1. tetragonal antimony tetroxide (P4/ncc), neutral antimony-site vacancy (V_Sb), Sb-rich: ML-r2SCAN+U formation energy 6.8 eV
2. SrCo(SeO4)2 (R-3), neutral O vacancy, O-rich: ML-r2SCAN+U formation energy 1.3 eV
3. orthorhombic LaAuIn (Pnma), neutral gold-site vacancy (V_Au), Au-rich: ML-r2SCAN formation energy 2.0 eV
4. monoclinic Cu16Pt9Bi6TeO48 (C2), neutral oxygen-site vacancy (V_O), O-rich: ML-r2SCAN formation energy 0.8 eV
5. RbBa3TaO6 (R-3c), neutral O vacancy, O-rich: ML-r2SCAN formation energy 6.4 eV
6. tetragonal LaAlAs2 (I-42d), neutral lanthanum-site vacancy (V_La), La-rich: ML-r2SCAN+rVV10 formation energy 5.6 eV
7. orthorhombic Ti5Pt6Cu (Immm), neutral copper-site vacancy (V_Cu), Cu-rich: ML-r2SCAN formation energy 1.2 eV
8. cubic NaAu3O4 (Pm-3n), neutral gold-site vacancy (V_Au), Au-rich: ML-r2SCAN formation energy 0.9 eV
9. CaAl4Co4CuNi2Au3 (Pmm2), neutral Cu vacancy, Cu-rich: ML-r2SCAN formation energy 0.8 eV
10. hexagonal calcium (P63/mmc), neutral vacancy (V_Ca), Ca-rich: ML-r2SCAN formation energy 1.1 eV
11. monoclinic C9H11NO5 (P21), neutral oxygen-site vacancy (V_O), O-rich: ML-r2SCAN+U formation energy 2.5 eV
12. smirnite (Bi2O2(TeO3)), neutral oxygen-site vacancy (V_O), O-rich: ML-r2SCAN+rVV10 formation energy 2.9 eV
13. cubic Mn6Pt16As7 (Fm-3m), neutral platinum-site vacancy (V_Pt), Pt-rich: ML-r2SCAN formation energy 0.4 eV
14. SrPr2O4 (Pnma), neutral O vacancy, O-rich: ML-r2SCAN formation energy 6.6 eV
15. trigonal Al3I5 (P-3m1), neutral aluminum-site vacancy (V_Al), Al-rich: ML-r2SCAN+rVV10 formation energy 0.3 eV
16. Zr5CN4 (R-3m), neutral Zr vacancy, Zr-rich: ML-r2SCAN formation energy 3.2 eV
17. cubic MgAu (Pm-3m), neutral magnesium-site vacancy (V_Mg), Mg-rich: ML-PBEsol formation energy 1.5 eV
18. LaCuZn2 (F-43m), neutral La vacancy, La-rich: ML-r2SCAN formation energy 1.3 eV
19. cubic GeTeSe (P4332), neutral selenium-site vacancy (V_Se), Se-rich: ML-r2SCAN+rVV10 formation energy 1.3 eV
20. monoclinic Ni3RuSb3 (P21/m), neutral nickel-site vacancy (V_Ni), Ni-rich: ML-r2SCAN formation energy 0.4 eV
21. RhBi2 (P21/c), neutral Rh vacancy, Rh-rich: ML-r2SCAN formation energy 1.8 eV
22. cubic Fe3In (Fm-3m), neutral iron-site vacancy (V_Fe), Fe-rich: ML-r2SCAN formation energy 0.3 eV
23. Fe2Ga7 (Fmmm), neutral Fe vacancy, Fe-rich: ML-r2SCAN formation energy 0.9 eV
24. LiAlO2 (Fd-3m), neutral O vacancy, O-rich: ML-HSE06 formation energy 7.3 eV